Estimated by a model fitted to DFT

Within estimated r²SCAN+rVV10, the Au(111)/YB₁₂(100) interface is found to have an ideal work of separation (W_sep) of 2.04 J m-2.
the Mg₃NF₃(100)/AgLaOS(102) interface was studied in estimated r²SCAN+rVV10, where its ideal work of separation (W_sep) equals 1.13 J m-2.
Within estimated r²SCAN+rVV10, the MnBi(101̄0)/PdGe(011) interface is found to have an ideal work of separation (W_sep) of 1.56 J m-2.
Immm V3B4(001) on Pm-3m YAg(111) was studied in estimated r²SCAN+rVV10, where its ideal work of separation (W_sep) equals 2.9 J m-2.
the RbNdSe₂(101̄4)/Mg₂Ge(110) interface was studied in estimated r²SCAN+rVV10, where its ideal work of separation (W_sep) equals 0.79 J m-2.
the VB(001)/MoSi₂(101) interface was studied in estimated r²SCAN+rVV10, where its ideal work of separation (W_sep) equals 3.95 J m-2.
Within estimated r²SCAN+rVV10, the Ca₄Bi₂O(001)/Ba₃SiO₅(001) interface is found to have an ideal work of separation (W_sep) of 0.72 J m-2.
Within estimated r²SCAN+rVV10, the Cu₂ZnSiS₄(010)/BaMg₂Bi₂(101̄1) interface is found to have an ideal work of separation (W_sep) of 0.47 J m-2.
the Hf₅Te₄(110)/cubic TaN(100) interface was studied in estimated r²SCAN+rVV10, where its ideal work of separation (W_sep) equals 1.39 J m-2.
the LaInO₃(001)/Sb₂Se₃(100) interface was studied in estimated r²SCAN+rVV10, where its ideal work of separation (W_sep) equals 0.59 J m-2.
Within estimated r²SCAN+rVV10, the NbC(100)/ZnSb(010) interface (remark: this method failed a lab check: work of separation) is found to have an ideal work of separation (W_sep) of 1.03 J m-2.
Within estimated r²SCAN+rVV10, Fm-3m MgSe(100) on I-4 Cu2ZnGeTe4(100) is found to have an ideal work of separation (W_sep) of 0.2 J m-2.
P63mc KSnAs(10-10) on P-3m1 CaMg2As2(10-11) was studied in estimated r²SCAN+rVV10, where its ideal work of separation (W_sep) equals 0.73 J m-2.
Within estimated r²SCAN+rVV10, the SnO₂(110)/CdO(100) interface is found to have an ideal work of separation (W_sep) of 1.73 J m-2.
P6/mmm NbB2(0001) on Pnma YAlO3(110) was studied in estimated r²SCAN+rVV10 (remark: this method failed a lab check: work of separation), where its ideal work of separation (W_sep) equals 2.17 J m-2.
the Co₂FeAl(110)/LaB₆(111) interface was studied in estimated r²SCAN+rVV10, where its ideal work of separation (W_sep) equals 2.58 J m-2.
Within estimated r²SCAN+rVV10, the NdZn(111)/NiSi₂(111) interface is found to have an ideal work of separation (W_sep) of 2.65 J m-2.
the Hf₃AlN(010)/SrSn(010) interface was studied in estimated r²SCAN+rVV10, where its ideal work of separation (W_sep) equals 1.8 J m-2.
the FeNi₃(100)/BeSe(110) interface was studied in estimated r²SCAN+rVV10 (remark: this method failed a lab check: work of separation), where its ideal work of separation (W_sep) equals 1.78 J m-2.
Sr(111) on NiSi(011) (MnP structure) was studied in estimated r²SCAN+rVV10 (remark: this method has passed no lab check, and failed one on pairs that react), where its separation work equals 2.23 J m-2.
Within estimated r²SCAN+rVV10, the Pt(111)/K₂SiF₆(111) interface (remark: this method failed a lab check: work of separation) is found to have an ideal work of separation (W_sep) of 0.37 J m-2.
Within estimated r²SCAN+rVV10, the Cu₃Sn(001)/MnO₂(101) interface (remark: this method failed a lab check: work of separation) is found to have an ideal work of separation (W_sep) of 1.6 J m-2.
Within estimated r²SCAN+rVV10, the Ca(100)/VIr₃(111) interface is found to have an ideal work of separation (W_sep) of 2.74 J m-2.
the LiTl(111)/RbO(013) interface was studied in estimated r²SCAN+rVV10 (remark: this method failed a lab check: work of separation), where its ideal work of separation (W_sep) equals 0.36 J m-2.
Within estimated r²SCAN+rVV10, the YZn(110)/CoSi(110) interface is found to have an ideal work of separation (W_sep) of 2.99 J m-2.
Within estimated r²SCAN+rVV10, the NbIr(110)/CuSbS₂(001) interface (remark: this method failed a lab check: work of separation) is found to have an ideal work of separation (W_sep) of 2.81 J m-2.
Pm-3m TiRe(111) on R-3m B6P(0001) was studied in estimated r²SCAN+rVV10 (remark: this method failed a lab check: work of separation), where its ideal work of separation (W_sep) equals 4.2 J m-2.
the GaP(111)A/SrCuAs(0001) interface was studied in estimated r²SCAN+rVV10, where its ideal work of separation (W_sep) equals 0.87 J m-2.
Within estimated r²SCAN+rVV10, Fm-3m Au(110) on Fm-3m YN(100) (remark: this method failed a lab check: work of separation) is found to have an ideal work of separation (W_sep) of 1.44 J m-2.
Within estimated r²SCAN+rVV10, the Sr(101̄0)/Cd(101̄0) interface is found to have an ideal work of separation (W_sep) of 1.45 J m-2.
Within estimated r²SCAN+rVV10, the Ba₃SnO(100)/PbTi₃O₇(001) interface (remark: this method failed a lab check: work of separation) is found to have an ideal work of separation (W_sep) of 2.08 J m-2.
Pm-3m PrHg(111) on P6422 TaSi2(0001) was studied in estimated r²SCAN+rVV10, where its ideal work of separation (W_sep) equals 2.46 J m-2.